Estimates, from a fitted model

For each compound: ML-estimated band gap [electronvolts]; ML-estimated tensile modulus [GPa]; ML-estimated thermal conductivity k [W/(m K)]; ML-estimated mean atomic volume [Å^3]
Hf0.5Ge0.5CN2: 3.3, 79, 7.7, 15.08
Ge2S0.3SeO0.7: 1.6, 41.7, 1.11, 21.9
ZnAg2SnTe4: 0.78, 42.8, 1.17, 31.1
O0.02C0.98N0.93: 4.4, 516, 230, 6.91
Ba2CuAg2(SO)2: 1.5, 82, 1.12, 18.94
In1.66Ga0.34HgSe4: 1.5, 44.2, 1.03, 27.5
GaSb0.05As0.95: 1.2, 109, 18.6, 23.0
CuGa0.93In0.07Se2: 1.6, 76, 4.18, 22.0
Li0.75Ir0.9Ti0.1O2: 1.6, 131, 4.87, 10.44
Si2S: 1.3, 69, 17.3, 20.4
CrInSe3 (space group Pnma): 0.9, 55, 1.65, 23.0
NaLi6GdTe5: 2.3, 42.8, 1.30, 25.0
Pr2AlCoO6 (space group Pnma): 2.4, 255, 4.04, 10.96
Sr0.2Ca0.8V3Te7: 0.05, 48.2, 0.97, 26.4
LaCu0.25RbSb2 (space group I4/mmm): 0.39, 42.3, 0.90, 36.1
CaFInSe2: 2.0, 60, 1.40, 22.2
PHg3S4Br: 2.6, 36.4, 0.471, 24.4
LiSn2N3: 2.0, 170, 19.9, 12.83
K4(HfSe5)3: 1.9, 32.9, 1.01, 28.0
Tl2Te0.98Se0.02I6: 1.4, 19.0, 0.437, 40.2
Sr2LaSbO6: 4.0, 151, 2.07, 14.91
Sr3InN3: 1.2, 92, 2.66, 20.1
CoC1.6Ca0.4S2N2: 3.0, 38.1, 3.13, 17.66
Li0.95TiCu3Te4S0.05: 1.3, 43.5, 1.97, 24.8